# Learned estimates of DFT results for possibly hypothetical materials

According to ML-DFT-r2SCAN, amorphous Cu76Ni11P13 alloy (remark: a learned potential made the glass; the modulus is about 15% above a fully relaxed glass's) has a modulus of elasticity in tension of 90 GPa.
At the ML-r2SCAN+rVV10 level, a-Ge34As11Sb5Te50 (remark: a learned potential made the glass) shows a modulus of elasticity in tension of 25.5 GPa.
According to ML-r2SCAN+rVV10, a-Ge11Sb18Te25Se46 (remark: a learned potential made the glass) has a modulus of elasticity in tension of 17.6 GPa.
According to ML-DFT-r2SCAN, amorphous Co62Al14B19Hf5 (remark: a learned potential made the glass; the modulus is about 15% above a fully relaxed glass's) has a modulus of elasticity in tension of 175 GPa.
According to ML-DFT-r2SCAN, amorphous Co58Na17Ta14Cr11 (remark: a learned potential made the glass; the modulus is about 15% above a fully relaxed glass's) has a modulus of elasticity in tension of 77 GPa.
According to ML-r2SCAN+rVV10, amorphous Si53B36Al11 oxynitride with 79% N (remark: a learned potential made the glass) has a modulus of elasticity in tension of 191 GPa.
According to ML-r2SCAN+rVV10, amorphous Si54Y34Al12 oxynitride with 50% N (remark: a learned potential made the glass) has a modulus of elasticity in tension of 140 GPa.
At the ML-r2SCAN+rVV10 level, amorphous Bi37S39Al24 (remark: a learned potential made the glass) shows a modulus of elasticity in tension of 33.7 GPa.
According to ML-r2SCAN+rVV10, a-(HfO2)0.458(Al2O3)0.205(TiO2)0.337 (remark: a learned potential made the glass) has a modulus of elasticity in tension of 145 GPa.
According to ML-r2SCAN+rVV10, amorphous La56Hf44 oxynitride with 11% N (remark: a learned potential made the glass) has a modulus of elasticity in tension of 99 GPa.
According to ML-r2SCAN+rVV10, amorphous In55Ta28Zn17 oxide (remark: a learned potential made the glass) has a modulus of elasticity in tension of 103 GPa.
At the ML-r2SCAN+rVV10 level, a-Ge7Si12Sb47Te34 (remark: a learned potential made the glass) shows a modulus of elasticity in tension of 26.7 GPa.